Surrogate-model predictions

tetragonal NbAs (001) grown on hexagonal WN (0001)
functional: ML-estimated r2SCAN+rVV10
work of separation: 5.65 J/m²

tetragonal Ag2BaGeS4 (100) grown on cubic Ge (111)
functional: ML-estimated r2SCAN+rVV10
work of separation: 1.17 J/m²

tetragonal PdHg (101) grown on rhombohedral ZnPtF6 (01-12)
functional: ML-estimated r2SCAN+rVV10
remark: this method failed a lab check: work of separation
work of separation: 0.75 J/m²

Na(110) on PdCoO2(01−12) (delafossite structure)
functional: ML-estimated r2SCAN+rVV10
remark: this method has passed no lab check, and failed one on pairs that react
work of separation: 1.45 J/m²

Pm-3m NdCd(110) on Fm-3m Cu(100)
functional: ML-estimated r2SCAN+rVV10
work of separation: 2.55 J/m²

cubic SrTiO3 (100) grown on tetragonal MgGeP2 (001)
functional: ML-estimated r2SCAN+rVV10
work of separation: 1.26 J/m²

R3m InSe(0001) on P-3m1 CaMg2Bi2(0001)
functional: ML-estimated r2SCAN+rVV10
work of separation: 0.32 J/m²

hexagonal LaCu2 (0001) grown on tetragonal ZrO2 (100)
functional: ML-estimated r2SCAN+rVV10
remark: this method failed a lab check: work of separation
work of separation: 1.59 J/m²

orthorhombic VB (010) grown on cubic CoAl (110)
functional: ML-estimated r2SCAN+rVV10
work of separation: 4.62 J/m²

W (111) (Pm-3n) grown on orthorhombic Y4C5 (100)
functional: ML-estimated r2SCAN+rVV10
work of separation: 2.88 J/m²

cubic MgAl2O4 (100) grown on hexagonal LaSeF (10-10)
functional: ML-estimated r2SCAN+rVV10
work of separation: 1.41 J/m²

hexagonal SrAgP (0001) grown on monoclinic CaGa4O7 (20-1)
functional: ML-estimated r2SCAN+rVV10
work of separation: 2.17 J/m²

Si-terminated Mo5Si3 (110) with a Ca (001) overlayer
functional: ML-estimated r2SCAN+rVV10
remark: this method has passed no lab check, and failed one on pairs that react
work of separation: 2.18 J/m²

Fd-3m YNi2(111) on Pmmn Cu3Al(021)
functional: ML-estimated r2SCAN+rVV10
work of separation: 3.23 J/m²

monoclinic Pd7Se2 (10-1) grown on cubic YIr2 (100)
functional: ML-estimated r2SCAN+rVV10
work of separation: 3.5 J/m²

hexagonal Nb3Te4 (10-10) grown on cubic V3Sn (100)
functional: ML-estimated r2SCAN+rVV10
work of separation: 2.1 J/m²

cubic Mg2Ge (110) grown on monoclinic PbTi3O7 (100)
functional: ML-estimated r2SCAN+rVV10
work of separation: 1 J/m²

cubic CdTe (110) grown on cubic ZrOS (110)
functional: ML-estimated r2SCAN+rVV10
work of separation: 0.38 J/m²

Cmcm Nb2B3(010) on Pnma SnS(100)
functional: ML-estimated r2SCAN+rVV10
remark: this method failed a lab check: work of separation
work of separation: 2.33 J/m²

orthorhombic BiCuS2 (001) grown on tetragonal ZnAl2Te4 (100)
functional: ML-estimated r2SCAN+rVV10
work of separation: 0.2 J/m²

tetragonal BaTiO3 (110) grown on cubic YNiBi (110)
functional: ML-estimated r2SCAN+rVV10
work of separation: 1.61 J/m²

tetragonal BaCu2O2 (001) grown on orthorhombic OsP2 (101)
functional: ML-estimated r2SCAN+rVV10
work of separation: 1.39 J/m²

Pt(111) on Mo2N(001) (anti-anatase structure)
functional: ML-estimated r2SCAN+rVV10
remark: this method has passed no lab check, and failed one on pairs that react
work of separation: 3.97 J/m²

cubic PdSb2 (100) grown on orthorhombic AuSn4 (010)
functional: ML-estimated r2SCAN+rVV10
work of separation: 0.88 J/m²